The (211) surface of Nb2NiAs (space group P21/m) was studied in ML-r²SCAN, where its surface energy γ equals 1.9 J m-2.
Pd2B on GaP (110) was studied in ML-r²SCAN, where its specific interface energy γi equals 0.6 J m-2.
Within ML-r²SCAN, a neutral O vacancy in Ba4Rh6O19 (space group I23) (O-rich) is found to have a formation energy of 0.4 eV.
the junction between In0.1875Ga0.8125As0.25Sb0.75 and In0.25Al0.3125Ga0.4375Sb, coherently strained to (001)-oriented GaSb was studied in ML-HSE06 + spin-orbit coupling (remark: this method failed a lab check), where its band offset CBM(In0.25Al0.3125Ga0.4375Sb) − CBM(In0.1875Ga0.8125As0.25Sb0.75) equals 0.6 eV.
Within ML-r²SCAN+rVV10, Ag3P (space group P6_3/mmc, #194) is found to have an E_form of 0.1 eV atom⁻¹.
A neutral Al vacancy in Mg2AuAlO4 (space group P2/m) (Al-rich) was studied in ML-r²SCAN, where its formation energy equals 9.5 eV.
The O vacancy in Ca5NiO6 (space group C2/m, #12) was studied in ML-r²SCAN with HSE06 band edges (remark: further charges may be stable), where its ε(0/+) − Ev equals 3.2 eV.
amorphous niobium bismuth oxide (Bi/(Nb+Bi) = 0.06) was studied in ML-r²SCAN+rVV10 (remark: a learned potential made the glass), where its E equals 63 GPa.
Within ML-r²SCAN+U and HSE06, Ti2InGaF12 (space group Cmcm) is found to have a high-frequency dielectric constant ε∞ of 2.4.
MgHfZrN3 (space group C2/m, #12) was studied in ML-r²SCAN, where its bulk modulus B0 equals 229 GPa.
Within ML-r²SCAN, Sr8Nb8ZnNi3 (space group P4_2/m, #84) is found to have a ħω_p of 1.8 eV.
Within ML-r²SCAN, Gd2S3 (space group P4_1, #76) is found to have a high-frequency dielectric constant ε∞ of 7.0.